Predictions of a model fitted to DFT (not simulated directly):

When BaTiGe2O7 in C2 is calculated with ML-r²SCAN, the valence-band hole effective mass is 3.16 m0.
When CaFeO4 in I41/a is calculated with ML-r2SCAN+U and HSE06, the static dielectric constant κ is 13.2.
When La4Sc3GaO12 in P21/c is calculated with ML-r²SCAN, the electronic part of the relative permittivity (ε_el) is 4.62.
When TaPrS6 in P-1 is calculated with ML-r²SCAN (remark: 4f levels left out), the predicted band gap is 1.24 eV.